# Predictions of a model fitted to DFT for possibly hypothetical materials (not calculations)

ML-r²SCAN+U run on Fr₂TlZnF₆ (#166) finished: me* (DOS) = 2.2 mₑ
ML-r²SCAN+rVV10 run on TiV₂MoO₁₀ (#4) finished: me* (DOS) = 2.2 mₑ
ML-r²SCAN+rVV10 run on C12H8Fe4O9 (P-1) finished: me* (DOS) = 13 mₑ
ML-r²SCAN+rVV10 run on BaCdGeSe₄ (#40) finished: me* (DOS) = 0.5 mₑ
ML-DFT (r2SCAN) run on AgBaCl₆ (#2) finished: me* (DOS) = 12 mₑ
ML-DFT (r2SCAN) run on Ca2CeZrAs4 (P2/m) finished: me* (DOS) = 2.5 mₑ
ML-r²SCAN+rVV10 run on Cs₃KZn₂Bi₄S₁₀ (#62) finished: me* (DOS) = 0.7 mₑ
ML-DFT (r2SCAN) run on Ca(ClO₃)₂ (#43) finished: me* (DOS) = 4 mₑ